TiSc2K2S6 [C2/m] | ML-r2SCAN+rVV10 | shear modulus: 27.7 GPa